Predictions of a model fitted to DFT (not calculations):

Calculations on Sr₂MnAlSe₅ [No. 1] with ML-r²SCAN (remark: without LO-TO splitting) yield a maximum zone-center phonon frequency (no LO-TO splitting) of 395 cm^-1. Calculations on MnAs<sub>2</sub>S<sub>4</sub> in bilayer form with ML-r²SCAN+rVV10 (remark: this method failed a lab check) yield a reversible work of separation per unit interface area of 0.30 J m-2. With ML-r²SCAN+rVV10, we obtain for a HfN(100) contact to ML WSSe (S side down) a rigid work of separation of 1.4 J m-2. Calculations on the (001) facet of tetragonal LaCsOS [P4/nmm] (from the bulk band edges) with ML-r²SCAN yield a VBM depth below vacuum of 3.0 eV. With ML-r²SCAN+rVV10, we obtain for a Cd(0001) contact to ML ZrS<sub>2</sub> a rigid work of separation of 0.6 J m-2. With ML-r²SCAN, we obtain for the (311) surface of NbMnRuSn [F-43m] an E<sub>surf</sub> of 2.0 J m-2. With ML-r²SCAN, we obtain for orthorhombic Y<sub>2</sub>Zn<sub>3</sub>Ge<sub>6</sub> [Cmcm] a free-carrier plasma frequency of 2.9 eV. With ML-r²SCAN+rVV10, we obtain for amorphous In35Zn34Ga31 oxide (remark: a learned potential made the glass) a volumetric mass density of 6.0 g/cm³. With an ML model of the study of adsorption in HSE06 (starting from r²SCAN's structures), we obtain for the (010) surface of KSCN [Pnma] a HSE06 adsorption energy of H of 1.5 eV. With ML-r²SCAN with HSE06 band edges, we obtain for TaRh<sub>3</sub> on Ge(111) (remark: this method failed a lab check) an n-type SBH of 0.7 eV. Calculations on H in an interstitial position (H<sub>i</sub>) in monoclinic Ag<sub>2</sub>MgSiSe<sub>3</sub>S [Cm] (growth conditions most conducive to defect formation) with ML-r²SCAN with HSE06 band edges (remark: further charges may be stable) yield a formation energy with the Fermi level at midgap of 1.6 eV. With ML-HSE06+SOC, we obtain for a Ga<sub>0.25</sub>In<sub>0.75</sub>As/Al<sub>0.25</sub>In<sub>0.75</sub>P heterostructure (substrate: In<sub>0.3125</sub>Ga<sub>0.6875</sub>Sb(001)) (remark: this method failed a lab check) a valence band offset (In<sub>0.75</sub>Ga<sub>0.25</sub>As relative to In<sub>0.75</sub>Al<sub>0.25</sub>P) of 0.3 eV.